Neural-network predictions for possibly hypothetical materials (not simulated directly).

## Mg3CuSn in Pmma
ML-r2SCAN meta-GGA results
estimated energy gap: 0.00 eV